# Predictions of a model fitted to DFT for real and hypothetical materials (not calculations)

Calculations on orthorhombic Ag24Ge7Te (Imm2) with ML-r²SCAN yield a bulk modulus K of 93 GPa.

Calculations on tetragonal B16Co3Ga2Ni11Si5 (P4/mmm) with ML-PBEsol yield a bulk modulus K of 227 GPa.